These calculated values have been blurred a little, so none is exact

approximate hybrid DFT (HSE06) run on GaAs (gallium(III) arsenide), zinc–hydrogen complex (Zn(Ga)–H(i)) finished: binding energy (neutral defects, isolated defects minus complex) = 2.36 eV
approximate hybrid DFT (HSE06) run on α-Al2O3 (R-3c), Si on Al's site next to Ti on Al's site finished: binding energy (neutral defects, isolated defects minus complex) = 2.01 eV
approximate hybrid DFT (HSE06) run on GaN (gallium(III) nitride), lithium–scandium complex (Li(Ga)–Sc(Ga)) finished: binding energy (neutral defects, isolated defects minus complex) = 0.44 eV
approximate hybrid DFT (HSE06) run on 4H-carborundum, oxygen–phosphorus complex (O(C)–P(Si)) finished: binding energy (neutral defects, isolated defects minus complex) = 1.31 eV
approximate hybrid DFT (HSE06) run on α-quartz silicon dioxide, carbon–nitrogen complex (C(Si)–N(O)) finished: binding energy (C(Si) (q = 0) + N(O) (q = 0) -> (C(Si)–N(O)) (q = 0), isolated defects minus complex) = 0.8 eV
approximate hybrid DFT (HSE06) run on zinc-blende CdTe (F-43m), Ag on Cd's site next to As on Te's site (remark: the host may rearrange around Ag_Cd–As_Te(0); the host may rearrange around As_Te(+1)) finished: binding energy (Ag(Cd) (q = -1) + As(Te) (q = +1) -> (Ag(Cd)–As(Te)) (q = 0), isolated defects minus complex) = 0.25 eV
approximate hybrid DFT (HSE06) run on m-zirconium oxide, fluorine–vacancy complex (F(O)–v(O)) finished: binding energy (F(O) (q = +1) + v(O) (q = +2) -> (F(O)–v(O)) (q = +3), isolated defects minus complex) = -0.58 eV
approximate hybrid DFT (HSE06) run on AlN (aluminium nitride), germanium–lithium complex (Ge(Al)–Li(Al)) finished: binding energy (neutral defects, isolated defects minus complex) = 5.09 eV
approximate hybrid DFT (HSE06) run on baddeleyite-type hafnium dioxide, magnesium–fluorine complex (Mg(Hf)–F(i)) (remark: Mg_Hf–F_i can rearrange into a lower defect; F_i can rearrange into a lower defect) finished: binding energy (Mg(Hf) (q = -2) + F(i) (q = -1) -> (Mg(Hf)–F(i)) (q = -3), isolated defects minus complex) = -0.59 eV
approximate hybrid DFT (HSE06) run on ordered Hf0.5Zr0.5O2 (Pc), lanthanum–yttrium complex (La(Zr)–Y(Hf)), an ordered alloy (remark: the host may rearrange around La_Zr–Y_Hf(+1); the host may rearrange around La_Zr(+1)) finished: binding energy (La(Zr) (q = +1) + Y(Hf) (q = 0) -> (La(Zr)–Y(Hf)) (q = +1), isolated defects minus complex) = 0.74 eV
approximate hybrid DFT (HSE06) run on GaP (gallium(III) phosphide), silicon–silicon complex (Si(Ga)–Si(Ga)) finished: binding energy (Si(Ga) (q = +1) + Si(Ga) (q = +1) + e⁻ -> (Si(Ga)–Si(Ga)) (q = +1), isolated defects minus complex) = 0.28 eV
approximate hybrid DFT (HSE06) run on 2H-tungsten disulphide (P6_3/mmc), rhenium–vacancy complex (Re(W)–v(S)) (remark: the donor level of Re_W is probably too deep) finished: binding energy (Re(W) (q = +1) + v(S) (q = 0) -> (Re(W)–v(S)) (q = +1), isolated defects minus complex) = 0.23 eV
approximate hybrid DFT (HSE06) run on ZnO (zinc(II) oxide), tin–tin complex (Sn(Zn)–Sn(Zn)) finished: binding energy (neutral defects, isolated defects minus complex) = -0.18 eV
approximate hybrid DFT (HSE06) run on β-gallia, tin–titanium complex (Sn(Ga)–Ti(Ga)) finished: binding energy (neutral defects, isolated defects minus complex) = 0.3 eV
approximate hybrid DFT (HSE06) run on bixbyite indium sesquioxide (Ia-3), zinc–fluorine complex (Zn(In)–F(i)) (remark: Zn_In–F_i(0) can rearrange into a lower defect; the host may rearrange around Zn_In–F_i(0); Zn_In–F_i can rearrange into a lower defect; F_i can rearrange into a lower defect) finished: binding energy (neutral defects, isolated defects minus complex) = 0.29 eV
approximate hybrid DFT (HSE06) run on cassiterite (stannic oxide), aluminum–fluorine complex (Al(Sn)–F(O)) finished: binding energy (neutral defects, isolated defects minus complex) = 2.47 eV
approximate hybrid DFT (HSE06) run on InP (indium(III) phosphide), sulfur–selenium complex (S(P)–Se(P)) finished: binding energy (neutral defects, isolated defects minus complex) = -0.29 eV
approximate hybrid DFT (HSE06) run on h-boron nitride, magnesium–nitrogen complex (Mg(B)–N(B)) finished: binding energy (Mg(B) (q = 0) + N(B) (q = +1) -> (Mg(B)–N(B)) (q = +1), isolated defects minus complex) = 1.73 eV
approximate hybrid DFT (HSE06) run on diamond cubic Si (Fd-3m), In on Si's site next to a vacancy of Si finished: binding energy (In(Si) (q = 0) + v(Si) (q = +1) -> (In(Si)–v(Si)) (q = +1), isolated defects minus complex) = 3.01 eV
approximate hybrid DFT (HSE06) run on cubic Y2O3 (Ia-3), Si on Y's site next to Si on Y's site (remark: the host may rearrange around Si_Y–Si_Y(-2); some electrons of Si_Y(-2) may be the host's own) finished: binding energy (Fermi energy at the conduction band edge, isolated defects minus complex) = -0.14 eV
approximate hybrid DFT (HSE06) run on diamond-cubic Ge (Fd-3m), C on Ge's site next to Sb on Ge's site finished: binding energy (Fermi energy at mid-gap, isolated defects minus complex) = 0.2 eV
approximate hybrid DFT (HSE06) run on wurtzite BeO (P63mc), vacancy of Be next to interstitial H finished: binding energy (Fermi energy at the conduction band edge, isolated defects minus complex) = -0.96 eV
approximate hybrid DFT (HSE06) run on InGaZnO4 (indium gallium zinc oxide) (P2/m), tin–fluorine complex (Sn(In)–F(i)), an ordered alloy (remark: Sn_In–F_i(0) is lower with its parts further apart; Sn_In–F_i can rearrange into a lower defect; F_i can rearrange into a lower defect) finished: binding energy (Sn(In) (q = +1) + F(i) (q = -1) -> (Sn(In)–F(i)) (q = 0), isolated defects minus complex) = 0.01 eV
approximate hybrid DFT (HSE06) run on rutile germanium oxide, gallium–vacancy complex (Ga(Ge)–v(O)) finished: binding energy (Fermi energy at mid-gap, isolated defects minus complex) = 1.43 eV
approximate hybrid DFT (HSE06) run on ZnSe (zinc(II) selenide), lithium–vacancy complex (Li(Zn)–v(Se)) finished: binding energy (Li(Zn) (q = -1) + v(Se) (q = +2) -> (Li(Zn)–v(Se)) (q = +1), isolated defects minus complex) = 0.76 eV
approximate hybrid DFT (HSE06) run on zinc-blende Si0.5Ge0.5 (F-43m), carbon–vacancy complex (C(Si)–v(Ge)), an ordered alloy (remark: C_Si–v_Ge(-2) can rearrange into a lower defect; C_Si(0) can rearrange into a lower defect; v_Ge(-2) can rearrange into a lower defect) finished: binding energy (C(Si) (q = 0) + v(Ge) (q = -2) -> (C(Si)–v(Ge)) (q = -2), isolated defects minus complex) = 0.24 eV
approximate hybrid DFT (HSE06) run on cubic scandium(III) oxide, silicon–vacancy complex (Si(Sc)–v(Sc)) finished: binding energy (neutral defects, isolated defects minus complex) = 4.98 eV
approximate hybrid DFT (HSE06) run on rhombohedral lanthanum aluminum oxide, silicon–vacancy complex (Si(Al)–v(Al)) finished: binding energy (Si(Al) (q = +1) + v(Al) (q = -3) -> (Si(Al)–v(Al)) (q = -2), isolated defects minus complex) = 0.8 eV
approximate hybrid DFT (HSE06) run on HfSiO4 (hafnium orthosilicate) (I4_1/amd), aluminum–phosphorus complex (Al(Si)–P(Si)) (remark: Al_Si–P_Si(-4) has rearranged away from the named sites; some electrons of Al_Si–P_Si(-4) may be the host's own; some electrons of P_Si(-3) may be the host's own) finished: binding energy (Al(Si) (q = -1) + P(Si) (q = -3) -> (Al(Si)–P(Si)) (q = -4), isolated defects minus complex) = -0.65 eV
approximate hybrid DFT (HSE06) run on zinc-blende boron monoarsenide, arsenic–silicon complex (As(B)–Si(B)) finished: binding energy (Fermi energy at mid-gap, isolated defects minus complex) = -0.52 eV
approximate hybrid DFT (HSE06) run on hexagonal lanthanum(III) oxide, fluorine–zirconium complex (F(O)–Zr(La)) (remark: a level of F_O(0) may be missing; a level of Zr_La(0) may be missing) finished: binding energy (neutral defects, isolated defects minus complex) = 0.7 eV
approximate hybrid DFT (HSE06) run on GaSb (gallium(III) antimonide), silicon–vacancy complex (Si(Sb)–v(Ga)) (remark: Si_Sb–v_Ga can rearrange into a lower defect) finished: binding energy (Si(Sb) (q = -1) + v(Ga) (q = -2) -> (Si(Sb)–v(Ga)) (q = -3), isolated defects minus complex) = -0.4 eV